Crystal  Space group  Method  Reflectance (650 nm) [%]
InPt₃La₂Y₃  Amm2  ML-r2SCAN  52.6
NiMn₅  Cmmm  ML-r2SCAN  52.5
Zr3ZnCN  P-3m1  ML-r2SCAN  52.3
Cu₂YAs₂O₄C₂  C2/m  ML-r2SCAN  22.7
ordered Ta₁.₅Nb₁.₅B₄  Pc  ML-r2SCAN  56.8
Cu₅Fe₅Zn₂O₈  P4̄2m  ML-r2SCAN  32.4
Bi₂TiNiSr  I4mm  ML-r2SCAN  45.2
SnIn₉TaGe₂  Cmcm  ML-r2SCAN  73.5
Pt₃MgSr₂Ge₄  P4̄m2  ML-r2SCAN  60.9
WSc3  P4/mmm  ML-r2SCAN  52.1
Mn3CoPd2  I4/mmm  ML-r2SCAN  53.0
Ti28Zn4Cr8Ni3Ir21  Amm2  ML-r2SCAN  57.1
La₆Ge₃TeSe₂  C2/m  ML-r²SCAN+rVV10  32.2
Hf3TiB2Ge2  P3m1  ML-r2SCAN  50.9
NbTi₃Se₈  P1  ML-r²SCAN+rVV10  39.7
In₄GaNi  P4/mmm  ML-r2SCAN  70.7
ScNiIrZn  C2  ML-r2SCAN  59.9
Ru₅Tl₃Sr₆  P6̄  ML-r2SCAN  51.9
Sr2AlAs3  Pmm2  ML-r2SCAN  30.2
Ru₂Co₃V₃  Pn3̄m  ML-r2SCAN  62.2
Co₅IrCr₄  P4/mmm  ML-r2SCAN  59.5
BiSnPd₁₄  P4/mmm  ML-r2SCAN  66.5
PaGeTe  I4̄m2  ML-r²SCAN+rVV10  42.7
VRh2P2  P-3m1  ML-r2SCAN  53.4